Rough figures, taken from calculations and perturbed at random

approximate HSE06 predicts that Sc in place of one Hf atom beside a Ca_Hf substitution in monoclinic HfO2 (remark: the host may rearrange around Ca_Hf–Sc_Hf(0); the host may rearrange around Ca_Hf–Sc_Hf(-1)) has a (0/-1) level measured from the valence band maximum of 1.06 eV.